{"formula": "scandium(0001)/anti-CdI2-type tantalum hemicarbide (0001) interface", "xc": "ML-r2SCAN+rVV10", "remark": "this method failed a lab check", "work of separation [J m-2]": 3.85}
{"formula": "nickel(001)/Mn5Si3-type pentatitanium trisilicide (10−10) interface", "xc": "ML-r2SCAN+rVV10", "remark": "this method failed a lab check", "work of separation [J m-2]": 4.78}